Surrogate-model predictions

{"compound": "film of loellingite FeAs₂(010) on tetragonal RbAgO(110)", "method": "ML-estimated r2SCAN+rVV10", "work of separation [J m⁻²]": 0.4}
{"compound": "film of tetragonal FeNi(100) on orthorhombic Sr₂Sn(100)", "method": "ML-estimated r2SCAN+rVV10", "remark": "this method failed a lab check: work of separation", "work of separation [J m⁻²]": 1.9}
{"compound": "Fm-3m ZrN(100) on F-43m InSb(110)", "method": "ML-estimated r2SCAN+rVV10", "remark": "this method failed a lab check: work of separation", "work of separation [J m⁻²]": 1.1}
{"compound": "CuZn(110) on B-terminated TaB₂(0001)", "method": "ML-estimated r2SCAN+rVV10", "remark": "this method has passed no lab check, and failed one on pairs that react", "work of separation [J m⁻²]": 2.6}
{"compound": "Au(111) on NaTaO₃(001)", "method": "ML-estimated r2SCAN+rVV10", "remark": "this method failed a lab check: a work of adhesion's change between two substrates", "work of separation [J m⁻²]": 0.6}
{"compound": "film of cubic HfB₁₂(110) on hexagonal NbSe₂(0001)", "method": "ML-estimated r2SCAN+rVV10", "work of separation [J m⁻²]": 1.6}
{"compound": "Fm-3m Ag(100) on Fm-3m NdSb(100)", "method": "ML-estimated r2SCAN+rVV10", "work of separation [J m⁻²]": 1.3}
{"compound": "film of TiAl3-type NbGa₃(001) on cubic PbTiO₃(100)", "method": "ML-estimated r2SCAN+rVV10", "remark": "this method failed a lab check: work of separation", "work of separation [J m⁻²]": 2.3}